Properties predicted by machine learning for known or invented materials (not simulated directly).

Calculations on ordered Hf0.5Zr0.5Cu2Zn (P4/mmm) with ML-DFT (r2SCAN) yield a highest plasma frequency ωp in any direction of 4.52 eV.

Calculations on Co1 Y2 Zn16 (R3m) with ML-DFT (r2SCAN) yield a highest plasma frequency ωp in any direction of 3.11 eV.

With ML-DFT (r2SCAN), we obtain for Ag2 In5 Y4 (P2/m) a highest plasma frequency ωp in any direction of 4.92 eV.

Calculations on Ag1 Nb1 Ni1 Pd5 Zn6 (P4mm) with ML-DFT (r2SCAN) yield a highest plasma frequency ωp in any direction of 5.10 eV.

With ML-DFT (r2SCAN), we obtain for Ag1 Ba2 Ga3 Zn4 (P-4m2) a highest plasma frequency ωp in any direction of 4.47 eV.

With ML-r2SCAN+rVV10, we obtain for Au4CsTe2Se (P2/m) a highest plasma frequency ωp in any direction of 3.55 eV.

Calculations on Co1 Mn2 (Fddd) with ML-DFT (r2SCAN) yield a highest plasma frequency ωp in any direction of 2.27 eV.

With ML-DFT (r2SCAN), we obtain for Mg1 Sc8 Sr3 (P2_1/c) a highest plasma frequency ωp in any direction of 1.44 eV.